Estimated by a model fitted to DFT

Within estimated r2SCAN+rVV10, PbFCl-type NdSF(001) covered by tetragonal Sr2ZnN2(001) is found to have a separation work of 0.98 J/m². CsCl-type TbMg(110) covered by orthorhombic nickel germanide (101) was studied in estimated r2SCAN+rVV10, where its separation work equals 2.74 J/m².